Surrogate-model predictions

surrogate r2SCAN predicts that As_int carrying total charge 0 in zinc-blende ZnSe has a hopping barrier for long-range diffusion of 0.58 eV.